Estimates from a network trained on simulations.

ordered Cd0.75Zn0.25Te (P-43m, cubic), Zn-site Li (Li_{Zn}); ML-hybrid DFT (HSE06) (remark: further charges may be stable); (0/-) charge transition level above the VBM 0.06 eV
amorphous Se-Ga-Sb-Ge (21 at.% Ga, 12 at.% Sb and 7 at.% Ge, balance Se); an ML model of a learned potential; ρ 4.78 g/cc
Co6MnSi (Pmmm, orthorhombic), (201) slab; ML-DFT (r2SCAN); electron work function 4.73 eV
W, dilute Ge solute; ML-DFT (r2SCAN); impurity solution energy relative to its pure element 1.20 eV
Rb2PtH6 (Fm-3m, cubic); ML-DFT (r2SCAN); estimated band gap 4.40 eV
NbSi on amorphous SiO2; ML-DFT (r2SCAN) (remark: a learned potential made the glass; this method failed a lab check); effective work function 4.23 eV
amorphous SiCaON (21.7 at.% Si, 19.2 at.% Ca, 52 at.% O and 7.1 at.% N); ML-DFT (r2SCAN) (remark: a learned potential made the glass); static relative permittivity εr 9.3
CdCaSe2 (Pna21, orthorhombic), Cd-site Na (Na_{Cd}), optimal growth conditions for forming the defect; ML-r2SCAN with HSE06 band edges (remark: further charges may be stable); defect formation energy at mid-gap 0.52 eV
LaAl3C2 (Pmn21, orthorhombic); ML-DFT (r2SCAN); formation energy per atom -0.33 eV per atom
P63/mmc InGaO3(0001) on P3121 Se(10-10); ML-r2SCAN+rVV10 with HSE06 band edges; valence-band offset (InGaO3 minus Se) -2.40 eV
monoclinic La2Si2O7 (011)/InSe (0001) [P63/mmc] interface; ML-r2SCAN+rVV10 (remark: this method failed a lab check); work of separation 0.30 J m⁻²
Mg2NiCu2 (Cmcm, orthorhombic), (041) slab; ML-RPBE; E_ads(N) from RPBE 0.01 eV
Y2Sc6Al4Ga3CuNi3 (Pmc21, orthorhombic); ML-DFT (r2SCAN); estimated band gap 0.00 eV
WSi2/β-Ga2O3 (-201) interface; ML-r2SCAN with HSE06 band edges (remark: this method failed a lab check); Schottky barrier height for electrons -0.05 eV
1L GaS supported on Ta2Se; ML-r2SCAN+rVV10; energy per unit area to separate the interface into unrelaxed slabs 0.28 J m⁻²
CuZnAlSe3 (C2221, orthorhombic), (110) slab; ML-r2SCAN+rVV10; surface energy σ 0.58 J m⁻²
hexagonal GaS (0001)/rhombohedral ZnPdF6 (01-12) interface; ML-r2SCAN+rVV10 with HSE06 band edges; valence-band offset (GaS minus ZnPdF6) 3.37 eV
Cs8NaAu6 (R-3, rhombohedral); ML-DFT (r2SCAN); estimated band gap 0.00 eV
GdSc6Ni8Bi2Pd (P1, triclinic); ML-DFT (r2SCAN); ωp 2.39 eV
Zn2Ti3SbO8 (R-3m, rhombohedral), (01-12) slab; an ML model of the study of adsorption in HSE06+D4 (starting from r2SCAN's structures); HSE06+D4 adsorption energy of hydrogen -0.33 eV
ZnSe/AlP0.0625As0.9375 interface on a (001) In0.125Al0.875As substrate; ML-HSE06 with spin–orbit coupling (remark: this method failed a lab check); valence-band offset (ZnSe minus AlAs0.9375P0.0625) -0.42 eV
GaPt4Si4 (I422, tetragonal); ML-DFT (r2SCAN); formation energy per atom -0.52 eV per atom
Tl4MnSn2Se7 (Cc); ML-r2SCAN+rVV10; average electron effective mass 0.59 mₑ
PtAgIn4 (P4/mmm); ML-DFT (r2SCAN); ωp 7.26 eV